Estimated by a model fitted to DFT

ML-r2SCAN+rVV10 run on C2/c Pd₅B₂(100) deposited on Cmce KO(111) (remark: this method failed a lab check: work of separation) finished: work of separation = 0.76 J m⁻²
ML-r2SCAN+rVV10 run on P2₁/m Ta₂Se₃(10-1) deposited on I4₁md NbP(001) finished: work of separation = 2.47 J m⁻²
ML-r2SCAN+rVV10 run on Pm-3m ZrIr3(111) on P63/mmc Nb4AlC3(0001) finished: work of separation = 5.33 J m⁻²
ML-r2SCAN+rVV10 run on P6322 Ni3N(0001) on P63/mcm Sc5Si3(0001) finished: work of separation = 3.92 J m⁻²
ML-r2SCAN+rVV10 run on P63/mcm Zr5Ge3(10-10) on R-3m RbHoO2(10-11) (remark: this method failed a lab check: work of separation) finished: work of separation = 1.45 J m⁻²
ML-r2SCAN+rVV10 run on Fm-3m Cu(100) on C2/m As2Te3(201) (remark: this method failed a lab check: work of separation) finished: work of separation = 1.4 J m⁻²
ML-r2SCAN+rVV10 run on P-4m2 AlGaAs₂(112) [zincblende (110)] deposited on Pnma SrSnO₃(001) finished: work of separation = 1.74 J m⁻²
ML-r2SCAN+rVV10 run on I4/mmm MoSi2(001) on P63mc CdSe(11-20) (remark: this method failed a lab check: work of separation) finished: work of separation = 0.93 J m⁻²
ML-r2SCAN+rVV10 run on I4/mcm Hf₂Si(001) deposited on I4₁/amd MoB(001) finished: work of separation = 4.64 J m⁻²
ML-r2SCAN+rVV10 run on P6₃/mmc Ru₂B₃(10-11) deposited on Fm-3m Pt(111) finished: work of separation = 4.56 J m⁻²
ML-r2SCAN+rVV10 run on Fm-3m PaAs(100) deposited on P6/mmm YSi₂(11-20) finished: work of separation = 1.53 J m⁻²
ML-r2SCAN+rVV10 run on Cmcm VB(001) on R-3m RbDyO2(10-11) (remark: this method failed a lab check: work of separation) finished: work of separation = 0.62 J m⁻²
ML-r2SCAN+rVV10 run on Ag(001) on Ni2Si(210) (Co2Si structure) (remark: this method has passed no lab check, and failed one on pairs that react) finished: work of separation = 2.39 J m⁻²
ML-r2SCAN+rVV10 run on Pm-3m YbPd(111) deposited on P-3m1 CaMg₂Bi₂(0001) (remark: this method failed a lab check: work of separation) finished: work of separation = 2.38 J m⁻²
ML-r2SCAN+rVV10 run on Pnma IrSi(101) deposited on Fd-3m ScNi₂(111) finished: work of separation = 4.03 J m⁻²
ML-r2SCAN+rVV10 run on C2/m Hf₂Te(001) deposited on Pm-3m NbO(100) finished: work of separation = 1.92 J m⁻²
ML-r2SCAN+rVV10 run on Fm-3m ZrB₁₂(100) deposited on Pm-3m Cu₃Au(100) finished: work of separation = 3.78 J m⁻²
ML-r2SCAN+rVV10 run on I4/mmm TiAl₃(101) deposited on I4/mmm In(110) finished: work of separation = 2.21 J m⁻²
ML-r2SCAN+rVV10 run on P4/mmm NbIr(110) deposited on P-3m1 Sm₂O₂S(0001) (remark: this method failed a lab check: work of separation) finished: work of separation = 2.17 J m⁻²
ML-r2SCAN+rVV10 run on Fm-3m Cu(110) deposited on Pm-3m Ni₃Ge(110) finished: work of separation = 4.94 J m⁻²
ML-r2SCAN+rVV10 run on P4₁32 Ta₃Al₂C(110) deposited on P-3m1 Zr₅Te₆(11-20) finished: work of separation = 2.51 J m⁻²
ML-r2SCAN+rVV10 run on Pnma ZrPtGe(100) on Cmcm ZrSi2(021) finished: work of separation = 3.06 J m⁻²
ML-r2SCAN+rVV10 run on P6₃/mmc CuScO₂(11-20) deposited on Pm-3m SrTiO₃(100) finished: work of separation = 1.57 J m⁻²
ML-r2SCAN+rVV10 run on Im-3m W(110) on Pnma Sr2Ge(001) (remark: this method failed a lab check: work of separation) finished: work of separation = 2.05 J m⁻²